Estimated by a model fitted to DFT

Ni2B(211) (I4/mcm)/Cu3Ge(001) (Pmmn) interface
functional: estimated r2SCAN+rVV10
work of separation: 3.07 J m⁻²

I-42m Cu2ZnGeS4(001) on Ibam SiSe2(010)
functional: estimated r2SCAN+rVV10
work of separation: 0.25 J m⁻²

Ti2AlN(0001) (P63/mmc)/BiOBr(001) (P4/nmm) interface
functional: estimated r2SCAN+rVV10
remark: this method failed a lab check: work of separation
work of separation: 1.56 J m⁻²

Pd7Se2(001) (P21/c)/Nb(110) (Im-3m) interface
functional: estimated r2SCAN+rVV10
work of separation: 4 J m⁻²

PdAs2(100) (Pa-3)/TmNiSb(100) (F-43m) interface
functional: estimated r2SCAN+rVV10
remark: this method failed a lab check: work of separation
work of separation: 2.18 J m⁻²

Mo(100) (Im-3m)/HfSi2(010) (Cmcm) interface
functional: estimated r2SCAN+rVV10
work of separation: 4.69 J m⁻²

PtSe2(0001) (P-3m1)/GdSb(100) (Fm-3m) interface
functional: estimated r2SCAN+rVV10
work of separation: 1.18 J m⁻²

Fm-3m NdSe(100) on Cmcm ZrSi(010)
functional: estimated r2SCAN+rVV10
work of separation: 1.43 J m⁻²

Fm-3m CeO2(110) on R-3m SrCN2(01-12)
functional: estimated r2SCAN+rVV10
work of separation: 1.45 J m⁻²

Fm-3m Pt(111) on P63/mmc Er(10-10)
functional: estimated r2SCAN+rVV10
work of separation: 5.27 J m⁻²

P63/mmc Co(0001) on C2/c BiVO4(11-1)
functional: estimated r2SCAN+rVV10
remark: this method failed a lab check: work of separation
work of separation: 1.15 J m⁻²

Pm-3m MgPd(110) on Fm-3m Cu(110)
functional: estimated r2SCAN+rVV10
work of separation: 2.86 J m⁻²

LaCd(100) (Pm-3m)/Ni(100) (Fm-3m) interface
functional: estimated r2SCAN+rVV10
work of separation: 3.65 J m⁻²

Pd13Te3(100) (Fd-3m)/CuAu(101) (P4/mmm) interface
functional: estimated r2SCAN+rVV10
work of separation: 2.67 J m⁻²

K(110) on NiSi2(111) (fluorite structure)
functional: estimated r2SCAN+rVV10
remark: this method has passed no lab check, and failed one on pairs that react
work of separation: 1.16 J m⁻²

Pnnm Pd2B(010) on I41/amd HfSiO4(110)
functional: estimated r2SCAN+rVV10
remark: this method failed a lab check: work of separation
work of separation: 1.11 J m⁻²

CdBr2(0001) (P63mc)/RbSmO2(0001) (R-3m) interface
functional: estimated r2SCAN+rVV10
work of separation: 0.26 J m⁻²

MgCu2(111) (Fd-3m)/ThNi2(10-11) (P6/mmm) interface
functional: estimated r2SCAN+rVV10
work of separation: 2.87 J m⁻²

HfGe2(010) (Cmcm)/PaAs2(001) (P4/nmm) interface
functional: estimated r2SCAN+rVV10
work of separation: 1.6 J m⁻²

Al(111) (Fm-3m)/BaMoO3(110) (Pm-3m) interface
functional: estimated r2SCAN+rVV10
work of separation: 1.39 J m⁻²

Fm-3m Co2FeGa(111) on Fm-3m Pt(111)
functional: estimated r2SCAN+rVV10
work of separation: 4.63 J m⁻²

LaCu2(10-11) (P6/mmm)/Ni(110) (Fm-3m) interface
functional: estimated r2SCAN+rVV10
work of separation: 3.48 J m⁻²

CaSO4(001) (Cmcm)/La2O2S(0001) (P-3m1) interface
functional: estimated r2SCAN+rVV10
work of separation: 0.54 J m⁻²

LaSF(101) (P4/nmm)/C(100) (Fd-3m) interface
functional: estimated r2SCAN+rVV10
work of separation: 1.61 J m⁻²